## P42/mnm ZnF2(100) on I4/mmm Sr2TiO4(001)
ML-r2SCAN+rVV10 results
remark: this method failed a lab check
work of separation (WoS): 0.67 J/m2

## Fm-3m MgSe(100) on R-3m Bi2Se3(0001)
ML-r2SCAN+rVV10 results
remark: this method failed a lab check
work of separation (WoS): 0.31 J/m2

## WN(0001) on Ba2ZnBi2(010)
ML-r2SCAN+rVV10 results
remark: this method failed a lab check
work of separation (WoS): 2.02 J/m2

## MnAl(001) on Cu2CdSnTe4(001)
ML-r2SCAN+rVV10 results
remark: this method failed a lab check
work of separation (WoS): 1.81 J/m2

## MnPt(001) on GaAs(111)B, coincidence cell 2
ML-r2SCAN+rVV10 results
remark: this method failed a lab check
work of separation (WoS): 2.48 J/m2

## InGaP2(100) [zincblende (110)] on MgI2(01-11)
ML-r2SCAN+rVV10 results
remark: this method failed a lab check
work of separation (WoS): 0.39 J/m2

## I-42d SiO2(001) on Pa-3 FeS2(100)
ML-r2SCAN+rVV10 results
remark: this method failed a lab check
work of separation (WoS): 1.57 J/m2

## IrO2(100) on SrO(100)
ML-r2SCAN+rVV10 results
remark: this method failed a lab check
work of separation (WoS): 0.88 J/m2

## TiN(100) on InPO4(011)
ML-r2SCAN+rVV10 results
remark: this method failed a lab check
work of separation (WoS): 1.39 J/m2

## Mo5Si3(100) on BeO(10-10)
ML-r2SCAN+rVV10 results
remark: this method failed a lab check
work of separation (WoS): 1.20 J/m2

## tetragonal ZrO2(001) on YOF(0001)
ML-r2SCAN+rVV10 results
remark: this method failed a lab check
work of separation (WoS): 1.25 J/m2

## In(110) on P2O3(010) (P21/c)
ML-r2SCAN+rVV10 results
remark: this method failed a lab check
work of separation (WoS): 0.25 J/m2

## Cc BiScO3(010) on Pbca HfO2(011)
ML-r2SCAN+rVV10 results
remark: this method failed a lab check
work of separation (WoS): 2.08 J/m2

## hexagonal CdS(10-10) on SrCaSi(001)
ML-r2SCAN+rVV10 results
remark: this method failed a lab check
work of separation (WoS): 1.28 J/m2

## Fm-3m GeTe(110) on Fm-3m Fe3Si(110)
ML-r2SCAN+rVV10 results
remark: this method failed a lab check
work of separation (WoS): 2.03 J/m2

## P-421m BaTe3(001) on Fm-3m Li2S(110)
ML-r2SCAN+rVV10 results
remark: this method failed a lab check
work of separation (WoS): 0.27 J/m2

## Fm-3m MgO(100) on C2/m In2Ge2O7(010)
ML-r2SCAN+rVV10 results
remark: this method failed a lab check
work of separation (WoS): 1.14 J/m2

## P-4m2 AlInP2(100) [zincblende (110)] on Ima2 Sr2In2O5(100)
ML-r2SCAN+rVV10 results
remark: this method failed a lab check
work of separation (WoS): 2.47 J/m2

## Im-3m Ta(110) on Pnma BiF3(100)
ML-r2SCAN+rVV10 results
remark: this method failed a lab check
work of separation (WoS): 2.52 J/m2

## CoAl2O4(100) on MgO(100)
ML-r2SCAN+rVV10 results
remark: this method failed a lab check
work of separation (WoS): 1.28 J/m2

## hexagonal CdSe(10-10) on BaS3(001)
ML-r2SCAN+rVV10 results
remark: this method failed a lab check
work of separation (WoS): 0.42 J/m2

## P21/c ZnAs2(100) on R3c LiTaO3(11-20)
ML-r2SCAN+rVV10 results
remark: this method failed a lab check
work of separation (WoS): 0.66 J/m2

## AlInN2(110) [wurtzite (10-10)] on SeO3(11-20) (R-3c)
ML-r2SCAN+rVV10 results
remark: this method failed a lab check
work of separation (WoS): 2.02 J/m2

## WSe2(0001) on CrSi2(10-10)
ML-r2SCAN+rVV10 results
remark: this method failed a lab check
work of separation (WoS): 0.95 J/m2